Predictions of a model fitted to DFT for known or invented materials (not first-principles results):

monolayer PtS2 on Au(100) / ML-r²SCAN+rVV10 / rigid work of separation: 0.9 J m-2
scandium(0001)/ML α-In2Se3 (tetrahedral indium down) contact / ML-r²SCAN+rVV10 / rigid work of separation: 6.2 J m-2